{"formula": "amorphous 85.7SnO₂–5.8Nb₂O₅–8.5TiO₂ (mol%)", "xc": "ML-DFT (r2SCAN)", "remark": "a learned potential made the glass", "DC dielectric constant": 16}
{"formula": "V(110)/MnP-structured PdSi(011) interface", "xc": "ML-r²SCAN+rVV10", "remark": "this method failed a lab check", "separation work [J/m2]": 4.0}